Machine-learning estimates, not calculations

Crystal, System, Theory, Binding energy (positive if they attract) (Fermi level at the host's own trapped hole's level) [eV]
polar orthorhombic HfO2, N on O's site next to a vacancy of O, ML-HSE06, -1.16